{"compound": "cubic SrF2 (110)/cubic MgS (100) junction", "method": "ML-r²SCAN+rVV10 with HSE06 band edges", "conduction band offset (film relative to the substrate) [eV]": 0.49}
{"compound": "Ca9Mg4Pt", "space_group": "P63/mmc", "method": "ML-r2SCAN", "SOC-corrected cohesive energy [eV per atom]": 2.41}